Estimates, from a fitted model

For each compound: ML-estimated band gap [eV]; ML-estimated melting temperature [kelvins]; ML-estimated elastic modulus E [GPa]
In0.96Al0.04Te | 0.47 927 38
Ba5Lu2Se8 | 2.4 1859 63
In0.9154Ga0.0796S0.995B0.01 | 1.9 1067 47
In0.94Ga0.06Se | 1.3 1089 38
LiY2ErS5 | 2.6 1718 80
Ga0.7In0.3CuTe2 | 1.2 1055 60
Sm2SSe2 | 2.0 1827 90
Sn2SbS1.85Se0.15I3 | 1.6 673 24
Ta0.7Nb0.3BO4 | 4.5 1798 380
Sr3F3ScSe3 | 2.4 1664 80
Al0.92In0.08Sb0.44As0.56 | 1.6 1375 80
Al0.62Ga0.38As | 2.2 1575 110
ZnYbSN | 2.4 1835 140
Tm4BaTi4O15 | 3.6 1992 240
Ca2NiAs2O8 | 3.9 1630 100
PrC4.97Ga0.03O8 | 4.1 811 34
ScTa0.95W0.05O4 | 4.8 2281 230
Li2Tb0.8BC3.2H5O7 | 4.9 794 44
Cl1.6H0.4 | 3.5 171 9
CaZrO0.7Se2.3 | 1.6 1564 80
Cr0.9Ir0.1GeTe3 | 0.35 1029 45
Pr0.6Nd2.4Mg0.5SiS7 | 2.6 1585 80
Tl2AlGaS4 | 2.6 1092 41
Ca0.7Sn0.3S | 2.3 1572 80